Machine-learning estimates for known or invented materials (not calculations)

With ML-DFT (r2SCAN), we obtain for hexagonal AgYbSi [P-62m] an unscreened plasma frequency of 2.51 eV.

Calculations on orthorhombic Ga2Zr3Sc3 [Cmcm] with ML-DFT (r2SCAN) yield an unscreened plasma frequency of 1.92 eV.